# A fitted model's guesses for real and hypothetical materials (not first-principles results)

Co4MnHf5 [P4/mmm, No. 123] | ML-r2SCAN | cohesive energy with spin-orbit coupling: 5.48 eV/atom
LaAuSnTe3 [Cmcm] | ML-r2SCAN+rVV10 | cohesive energy with spin-orbit coupling: 3.82 eV/atom
Ti5NbRu4 [P222] | ML-r2SCAN | cohesive energy with spin-orbit coupling: 6.04 eV/atom
Ir2TiHfP2 [Pm, No. 6] | ML-r2SCAN | cohesive energy with spin-orbit coupling: 6.18 eV/atom
Sr2TeO5 [C2/c, No. 15] | ML-r2SCAN | cohesive energy with spin-orbit coupling: 4.78 eV/atom
Pt12BiSnAl2 [Ima2, No. 46] | ML-r2SCAN | cohesive energy with spin-orbit coupling: 5.04 eV/atom
Ru4Ni4Sc3Zr4Sr [Cmcm, No. 63] | ML-r2SCAN | cohesive energy with spin-orbit coupling: 5.39 eV/atom
Si11H20AuClS2 [C2/c, No. 15] | ML-r2SCAN+rVV10 | cohesive energy with spin-orbit coupling: 3.33 eV/atom
Y4La2Ge3Te4S8 [P-1, No. 2] | ML-r2SCAN+rVV10 | cohesive energy with spin-orbit coupling: 5.05 eV/atom
TiTaV4 [P-3m1] | ML-r2SCAN | cohesive energy with spin-orbit coupling: 5.12 eV/atom
BiV [Pmma, No. 51] | ML-r2SCAN+rVV10 | cohesive energy with spin-orbit coupling: 3.43 eV/atom
RhRuNi3Ga2ScLa4 [R3m, No. 160] | ML-r2SCAN | cohesive energy with spin-orbit coupling: 4.70 eV/atom
Hf30H15FN9 [P1] | ML-r2SCAN+rVV10 | cohesive energy with spin-orbit coupling: 5.93 eV/atom
Ba9As3PtRhAu [Cmme] | ML-r2SCAN | cohesive energy with spin-orbit coupling: 3.64 eV/atom
Ag2NbHf2La3 [P4mm, No. 99] | ML-r2SCAN | cohesive energy with spin-orbit coupling: 4.50 eV/atom
Au2MnTi2 [Cmmm, No. 65] | ML-r2SCAN | cohesive energy with spin-orbit coupling: 4.27 eV/atom
La4RuAu3 [P4/mmm] | ML-r2SCAN | cohesive energy with spin-orbit coupling: 4.71 eV/atom
Y2SnAsIr2Rh [P-4, No. 81] | ML-r2SCAN | cohesive energy with spin-orbit coupling: 5.44 eV/atom
Cu7Ir5 [C222, No. 21] | ML-r2SCAN | cohesive energy with spin-orbit coupling: 4.91 eV/atom
In2Rb13KAs3Cl11 [R-3, No. 148] | ML-r2SCAN+rVV10 | cohesive energy with spin-orbit coupling: 3.04 eV/atom
GeIr6In6 [Immm, No. 71] | ML-r2SCAN | cohesive energy with spin-orbit coupling: 4.41 eV/atom
Zr10Al3Sn2P5 [P-3m1] | ML-r2SCAN | cohesive energy with spin-orbit coupling: 5.56 eV/atom
Pd4Nb5Lu [P4/mmm, No. 123] | ML-r2SCAN | cohesive energy with spin-orbit coupling: 5.55 eV/atom
BaCaCu3P4Rh3 [I4/mmm] | ML-r2SCAN | cohesive energy with spin-orbit coupling: 4.53 eV/atom